# Machine-learning estimates for real and hypothetical materials

non-crystalline Fe80Zr3B17
functional: ML-r²SCAN
remark: a learned potential made the glass; the modulus is about 15% above a fully relaxed glass's
Young's modulus: 162 GPa

GaAs–GaAsP (43.75% P) heterointerface, pseudomorphic on AlAs0.125P0.875(001)
functional: ML-HSE06 + spin-orbit coupling
remark: this method failed a lab check
hole barrier from the first layer into the second: 0.28 eV

Y-Fe compound YFe (Pnma), (100) surface plane
functional: ML-r²SCAN
surface energy: 1.22 J/m2

amorphous SiO2/HfO2 with an oxide layer of 75% Ti and 25% Ba
functional: ML-r²SCAN
remark: a learned potential made the glass; this method failed a lab check; the HfO2 is largely crystalline
threshold shift: -0.495 V

CdSb2O6 (P-31m)
functional: ML-r²SCAN
static dielectric constant: 10.2

Ca2La7TeAuS9 (R-3m)
functional: ML-r2SCAN+rVV10
bulk modulus: 72 GPa

silver calcium iodide Ag3Ca2I7 (Cm)
functional: ML-r²SCAN
electronic permittivity by r2SCAN: 4.06

Y11Ge10 (I4/mmm)
functional: ML-r²SCAN
bulk modulus: 78 GPa

amorphous ZrO2 covered by WZr
functional: ML-r²SCAN
remark: a learned potential made the glass; this method failed a lab check
effective work function: 3.73 eV

Ga4GeO8 (C2/m), (001) surface, from the bulk band edges
functional: ML-HSE
ionization potential: 9.36 eV

terbium gallium phosphide Tb16GaP15 (Im-3m)
functional: ML-r²SCAN
shear modulus: 59 GPa

NaMg3SbO6 (C2), (510) surface
functional: ML-r²SCAN
surface energy: 1.21 J/m2

Ba8RuAg2 (C2/m)
functional: ML-r2SCAN+rVV10
formation energy: -0.02 eV/atom

Zr10N8H (P-1), (1-10) surface
functional: an ML model of the study of adsorption in HSE06+D4 (starting from r2SCAN's structures)
adsorption energy of O by HSE06+D4: -2.48 eV

calcium indium nitride Ca3In2N4 (C2/c), antisite calcium on the indium sublattice, in the growth that favours it most
functional: ML-r2SCAN with HSE06 band edges
remark: further charges may be stable
formation energy with Fermi level in mid gap: 1.35 eV

amorphous Al2O3 covered by FeIn
functional: ML-r²SCAN
remark: a learned potential made the glass; this method failed a lab check
effective work function: 4.15 eV

Rh-V-Al compound RhV6Al (I4/mmm)
functional: ML-r²SCAN
bulk modulus: 186 GPa

CeGa3 (P4/n)
functional: ML-r²SCAN
plasma frequency: 2.27 eV

Au3P (I-43d), (310) surface
functional: ML-r²SCAN
work function: 5.15 eV

amorphous ZrO2 covered by Ta3Tl, with 4.5 O/nm² at the interface
functional: ML-r²SCAN
remark: a learned potential made the glass
unrelaxed work of separation: 2.86 J/m²

BiVO4(010) (C2/c)/Sr2SnS4(100) (Ama2) heterointerface, fit 2
functional: ML-r2SCAN+rVV10 with HSE06 band edges
valence offset (film less substrate): -1.10 eV

InAsTe3 (Pnma)
functional: ML-r2SCAN+rVV10
shear modulus: 11.1 GPa

yttrium gallium germanide Y2Ga3Ge (Pmc21)
functional: ML-r2SCAN+rVV10
bulk modulus: 84 GPa

Ru-Pt-Zn compound RuPt2Zn3 (P4/mmm), (001) surface plane
functional: ML-r²SCAN
work function: 4.16 eV

magnesium lanthanum fluoride MgLa2F8 (C2/m)
functional: ML-r²SCAN
shear modulus: 30.8 GPa

ordered Ca2TaIn0.4Ga0.6O5 (P42/mmc), at 300 K
functional: ML-r2SCAN+U
isotopically pure lattice thermal conductivity: 2.13 W/(m K)

4H-SiC(000-1)/CaGe2 interface
functional: ML-r²SCAN
interface energy: 1.47 J/m²

Mg2SiO4(100) (Pnma) with a PrB6(111) (Pm-3m) overlayer
functional: ML-r2SCAN+rVV10 with HSE06 band edges
remark: this method failed a lab check; 4f levels left out
electron barrier: 2.77 eV

titanium zirconium selenide TiZrSe (Immm), (010) surface plane
functional: ML-r²SCAN
work function: 3.73 eV

NdGa(BO3)2 (R-3)
functional: ML-r²SCAN
static dielectric constant: 13.9

lanthanum aluminum telluride LaAlTe3 (C2/m), zirconium dopant on a lanthanum site
functional: ML-HSE
remark: further charges may be stable
transition level above valence band (+1/0): 0.81 eV

monolayer GeS on Cd(0001)
functional: ML-r2SCAN+rVV10
unrelaxed work of separation: 0.50 J/m²